crystal; symmetry; case; theory; remark; result
CuGe12Si16As3; P1; cobalt incorporated on the germanium sublattice (Co_Ge); an ML model of the study of a defect (r2SCAN, against HSE06's band edges); further charges may be stable; defect formation energy for a midgap Fermi level, minimized over the allowed atomic chemical potentials 2.45 eV
amorphous Se83Mg17 oxynitride with 35% N; -; -; ML-DFT (r2SCAN); a learned potential made the glass; ΔE_f -1.22 eV atom⁻¹
In(101) on SnO2(110) (rutile structure); -; -; ML-r2SCAN+rVV10 with HSE06 band edges; -; n-type barrier height -0.49 eV
Rb5Np2Pa3Sb4As6; P-1; -; ML-DFT (r2SCAN); -; conduction-band effective mass 8.6 m_0
ScNiSn2As2; P4mm; -; ML-DFT (r2SCAN); -; estimated E_g 0.00 eV
In2SiS; I-42d; antisite sulfur on the indium sublattice (S_In); ML-hybrid DFT (HSE06); further charges may be stable; (0/+) charge transition level above the VBM 0.27 eV
CaCoZnGa2; P4/mmm; -; ML-DFT (r2SCAN); -; ΔH_f -0.28 eV atom⁻¹
interface of GaP0.875Sb0.125 with Al0.0625Ga0.9375As (substrate: Si0.875Sn0.125(001)); -; -; ML-HSE06 + SOC; this method failed a lab check; ΔE_c (Al0.0625Ga0.9375As relative to GaP0.875Sb0.125) -0.08 eV
Cd2HfZrN4; P2/m; -; ML-hybrid DFT (HSE06); -; ε_inf 8.1
(01-12)-oriented Ru12Au6Sn surface; R-3; -; ML-DFT (r2SCAN); -; work function 4.87 eV
largely disordered CuHf on amorphous Al2O3 with 2 O/nm² between them; -; -; ML-DFT (r2SCAN); a learned potential made the glass; unrelaxed W_ad 3.54 J/m²
SrNiC2; P41; at 300 K; ML-DFT (r2SCAN); -; lattice thermal conductivity without isotope scattering 5.6 W m-1 K-1
In (110) [I4/mmm]/SrV2O6 (100) [Pnma] junction; -; -; ML-r2SCAN+rVV10; this method failed a lab check; work per unit area to separate the interface into two free surfaces 0.64 J/m²
fcc rhodium; -; Au at infinite dilution; ML-DFT (r2SCAN); -; E_sol relative to the pure solute element 0.79 eV
GaAgSO; P-3; -; ML-DFT (r2SCAN); -; average linear thermal expansion coefficient at room temperature 11.1 ppm/°C
CsS (010) [Immm]/ZrO2 (100) [P42/nmc] junction; -; -; ML-r2SCAN+rVV10; this method failed a lab check; work per unit area to separate the interface into two free surfaces 0.74 J/m²
Ag2Cr2TiSe6; P-31m; Cr and Ti on each other's sites, charge: 0; ML-DFT (r2SCAN); -; formation energy of a close antisite pair 0.02 eV
RbKSn2O3; Cmmm; -; ML-r2SCAN+rVV10; -; conduction-band effective mass 0.50 m_0
ScTlO3; Ibca; -; ML-DFT (r2SCAN); -; high-frequency dielectric constant ε_∞ (r2SCAN) 5.33
interface of Al0.9375Ga0.0625Sb with In0.875Al0.125As (substrate: In0.5Al0.5Sb(001)); -; -; ML-HSE06 + SOC; this method failed a lab check; ΔE_v (Al0.9375Ga0.0625Sb relative to In0.875Al0.125As) 0.07 eV
Se2H9N4NaO3S; P-1; -; ML-hybrid DFT (HSE06); -; ε_inf 2.91
monolayer PbI2 on Cd(10-10); -; -; ML-r2SCAN+rVV10 with HSE06 band edges; this method failed a lab check; n-type barrier height -0.17 eV
Sr2ZnGe2OS6; P-421m; -; ML-DFT (r2SCAN); -; ε_s 8.7
Ag3PtCl8; C222; -; ML-r2SCAN+rVV10; -; ΔH_f -0.64 eV atom⁻¹